Estimated by a model fitted to DFT

{"formula": "monoclinic Pt3Si(11-1) grown on hexagonal Na3P(10-10)", "xc": "ML-estimated r²SCAN+rVV10", "remark": "this method failed a lab check: work of separation", "interfacial work of separation [J m-2]": 1.61}
{"formula": "cubic BAs(110) grown on rhombohedral MgAl2Se4(0001)", "xc": "ML-estimated r²SCAN+rVV10", "interfacial work of separation [J m-2]": 0.27}